Formula & Symmetry & Case & Functional & Remark & Result \\
\hline
amorphous Ge30Te27Ti25Nb18 oxide & - & - & ML-r²SCAN with HSE06's shift & a learned potential made the glass; this method failed a lab check & estimated Tauc gap 3.96 eV \\
AlLaCaGeO6 & P-62m, #189 & - & ML-r²SCANh & without LO-TO splitting & top optical phonon 825 cm⁻¹ \\
Hf4Sr3CaTe12 (10-1) surface & Pm, #6 & - & ML-r2SCAN & - & surface energy 0.34 J/m² \\
BiZr (110) surface & I4_1md, #109 & - & ML-PBEsol & - & work function 4.10 eV \\
Ge & P6_3/mmc, #194 & substitutional boron (B(Ge)), in the growth that favours it most & ML-r²SCAN with HSE06 band edges & further charges may be stable & formation energy with Fermi level in mid gap 0.58 eV \\
VSc8N6 (10-14) surface & R-3, #148 & - & ML-r²SCAN+rVV10 & - & work function 2.87 eV \\
amorphous HfTiSiOx (Hf:Ti:Si = 62:25:13) & - & - & ML-r²SCAN with HSE06's shift & a learned potential made the glass; this method failed a lab check & estimated Tauc gap 4.35 eV \\
PaHTeBr & R3m & - & ML-HSE06 & - & estimated band gap 1.72 eV \\
V2C on InAlAs2(110) & - & - & ML-r2SCAN & - & interface energy 1.58 J/m² \\
YMg2Sc2ZnIn8Cu4 & C2 & - & ML-r2SCAN & - & energy of formation -0.30 eV per atom \\
RuNbAsO & P4/nmm, #129 & - & ML-r2SCAN & - & plasma frequency 3.16 eV \\
SnSiAs2 & P2/m, #10 & - & ML-r2SCAN & - & energy of formation -0.11 eV per atom \\
Al3ScDy & I4mm, #107 & - & ML-r2SCAN & - & plasma energy in r2SCAN 3.70 eV \\
Nb4CaBaP4O22 & P2_12_12_1, #19 & - & ML-r2SCAN & without LO-TO splitting & top optical phonon 1186 cm⁻¹ \\
A15 W & - & dilute Ir impurity & ML-r2SCAN & - & heat of solution from its element -0.27 eV \\
Tb2Yb6ZnTe4Pd3 & I4_1/amd, #141 & neutral tellurium vacancy (V(Te)), Te-rich & ML-r²SCAN+rVV10 & - & defect formation energy 4.54 eV \\